Estimates for ideal, clean interfaces

We ran ML-estimated r2SCAN+rVV10 on P6₃/mmc Zr(0001) covered by Cmcm TaB(010) and found that its work of separation is 5.07 J/m².